Calculated results with some random noise added

| compound | symmetry | case | functional | remark | result |
|---|---|---|---|---|---|
| α-quartz SiO2 | P3221 | C_Si-Cu_i complex | approximate HSE06 | C_Si–Cu_i can rearrange into a lower defect | binding energy associated with C_Si(0) + Cu_i(+1) → C_Si–Cu_i(+1) -0.24 eV |
| HfZrO4 | Pc | titanium on the hafnium site beside gallium replacing a hafnium atom, an ordered alloy | approximate HSE06 | the host may rearrange around Ga_Hf–Ti_Hf(+1); the host may rearrange around Ga_Hf–Ti_Hf(+2) | +2/+1 thermodynamic level (from VBM) 0.38 eV |
| Ga2O3 | C2/m | Ag on interstitial sites in the +1 charge state, β-phase | approximate r2SCAN | - | activation energy for migration (along [0 1 0]) 0.72 eV |
| MgO | Fm-3m | migration of interstitial germanium, rock-salt, charge +2 | approximate r2SCAN | - | rate-limiting migration barrier (in all three dimensions) 1.59 eV |
| monoclinic HfO2 | - | Ta_Hf substitution beside sulfur substituting for oxygen | approximate HSE06 | a level of S_O–Ta_Hf may be missing | binding energy (positive if they attract) (between neutral defects) 0.5 eV |
| ZrO2 | P21/c | F hopping via vacancies, monoclinic, on O's site, paired with a vacancy of O, charge +1 | approximate r2SCAN | - | migration barrier (within the (1 0 0) plane) 2.29 eV |
| wurtzite GaN | - | Sc on Ga's site next to Sc on Ga's site | approximate HSE06 | - | binding energy with the Fermi level at the conduction band's bottom 0.29 eV |
| crystalline InGaZnO4, with Ga and Zn ordered in rows | - | N at a site normally held by O as a nearest neighbour of substitutional Al on the Ga site | approximate HSE06 | Al_Ga–N_O(+4) has rearranged away from the named sites; Al_Ga–N_O(+4) may not be converged | +4/+2 level relative to the VBM 0.97 eV |
| SiC | F-43m | vanadium migration by the interstitial mechanism, 3C, charge 0, unpaired electrons: 5 | approximate r²SCAN | In r2SCAN, at the highest saddle, a mostly filled level lies 0.13 eV above the host's conduction edge, so with that method's gap the defect may not hold this charge there; If the spin changes on the way, to 3 unpaired electrons, the barrier in r2SCAN could be as low as 2.88 eV; If the spin changes on the way, to 3 unpaired electrons, the barrier in HSE06 could be as low as 2.90 eV; If the spin changes on the way, to 1 unpaired electrons, the barrier in r2SCAN in the smaller cell could be as low as 3.09 eV | energy barrier for three-dimensional migration 3.38 eV |